Neural-network predictions for materials that may not exist (not calculations):

With ML-HSE, we obtain for cubic BaRaMgWO6 (space group F-43m) a n of 2.0.
Calculations on cubic Sc12Pd6Bi (space group Im-3) with ML-r²SCAN yield a C_abs/V of a small sphere in water (400–700 nm) of 18 μm²/μm³.
With ML-r²SCAN, we obtain for rhombohedral Sr2MgC6O6N6 (space group R-3) a heat capacity per unit mass at constant volume and 298 K of 0.62 J/g·K.
Calculations on trigonal HoRh3Ge2 (space group P-3m1) with ML-r²SCAN (remark: 4f moments left out) yield a net spin moment of 0.00 μB per atom.
Calculations on tetragonal LaIn8S4 (space group I4/m) with ML-r²SCAN yield an intensity reflection coefficient at 650 nm of 49 %.
With ML-r²SCAN, we obtain for orthorhombic RuCaGe (space group Pnma) a C66 of 54 GPa.
With ML-r²SCAN, we obtain for tetragonal Ge14GaSr (space group P4/mmm) a formation energy with SOC of 0.0 eV per atom.
With ML-r²SCAN+rVV10, we obtain for orthorhombic CaRhIn2 (space group Cmcm) an imaginary part of the dielectric constant due to interband transitions at 5 eV of 5.3.
With ML-r²SCAN, we obtain for rhombohedral Ca2Mo2Ge2C (space group R-3m) an imaginary part of the dielectric constant due to interband transitions at 0.75 eV of 18.
With ML-r²SCAN+rVV10, we obtain for triclinic Cd5Pb4S5Br2O3 (space group P-1) a predicted E_g (direct) of 2.2 eV.
With ML-r²SCAN, we obtain for AlIr7 (space group I4/mmm) a Young's modulus E of 506 GPa.
With ML-r²SCAN, we obtain for tetragonal Ti2RhIr2AuGa2 (space group P-4m2) a VLT (10 nm film) of 22 %.